Output of a DFT surrogate for possibly hypothetical materials

We ran ML-HSE06 hybrid DFT on InAlWO6 (space group P-31c) and found that its optical permittivity ε_opt is 4.3.

When Rb2B2O7 (space group C2/m) is calculated with ML-HSE06, on the structure from r2SCAN+U, the ε_∞ (HSE06) is 2.3.

We ran ML-r2SCAN meta-GGA on ordered Mg0.5Cd0.5O (space group R-3m) and found that its optical permittivity ε_opt is 4.2.

When YLaO3 (space group Pnma) is calculated with ML-r2SCAN meta-GGA, the high-frequency dielectric constant ε_∞ (r2SCAN) is 4.3.